# Machine-learning estimates for possibly hypothetical materials (not simulated directly)

* paralaurionite (Pb(OH)Cl), point defect Sb(O): ML-DD-RSH-CAM (remark: further charges may be stable) (0/+) donor level above the valence band 2.66 eV
* ScAl₃ (#194): ML-r²SCAN modulus of rigidity (G) 63 GPa
* non-crystalline Zr₀.₇₁Zn₀.₂₉O₁.₇₁: ML-r2SCAN+rVV10 (remark: a learned potential made the glass) E-modulus 129 GPa
* crystalline Hf3Ru on amorphous Al2O3: ML-r²SCAN (remark: a learned potential made the glass) work per unit area to separate the interface without relaxation 3.97 J/m²